Estimates for ideal, clean interfaces

Crystal & Functional & Remark & Work of separation [J/m²] \\
\hline
cubic HoRh(110)/cubic PdAs$_{2}$(100) & ML-estimated r2SCAN+rVV10 & - & 2.6 \\
I4/mcm Ta2Ni(101) on Pnma SrCO3(001) & ML-estimated r2SCAN+rVV10 & this method failed a lab check: work of separation & 1.4 \\
hexagonal Ti$_{2}$InN(0001)/cubic La(111) & ML-estimated r2SCAN+rVV10 & - & 2.8 \\
P63/mcm Sc5Ge3(10-11) on Pnma SnSe(100) & ML-estimated r2SCAN+rVV10 & this method failed a lab check: work of separation & 1.4 \\
orthorhombic V$_{2}$C(010)/rhombohedral ZnGeO$_{3}$(0001) & ML-estimated r2SCAN+rVV10 & this method failed a lab check: work of separation & 2 \\
cubic Ca$_{4}$Al$_{6}$O$_{13}$(100)/rhombohedral Ca$_{2}$PI(10-14) & ML-estimated r2SCAN+rVV10 & - & 1.2 \\
cubic MgAg(111)/cubic PdSb$_{2}$(111) & ML-estimated r2SCAN+rVV10 & - & 2.7 \\
cubic NdSe(100)/orthorhombic CaNb$_{2}$O$_{4}$(100) & ML-estimated r2SCAN+rVV10 & this method failed a lab check: work of separation & 1.1 \\